# Machine-learning estimates for real and hypothetical materials (not simulated directly)

When Fr$_{3}$Al$_{2}$F$_{9}$ (P2) is calculated with ML-r²SCAN+U shifted to the HSE06 gap, the Abbe number (ν$_{d}$) is 98. We ran ML-r²SCAN shifted to the HSE06 gap on BiLaO$_{3}$ (I-4) and found that its Abbe number (ν$_{d}$) is 21.0. We ran ML-r²SCAN shifted to the HSE06 gap on Ra$_{2}$BiTaO$_{6}$ (C2/m) and found that its Abbe number (ν$_{d}$) is 20.6. We ran ML-r²SCAN shifted to the HSE06 gap on Sr$_{3}$Ca$_{2}$Ti$_{5}$I$_{12}$Cl$_{18}$ (P1) and found that its Abbe number (ν$_{d}$) is 6.24.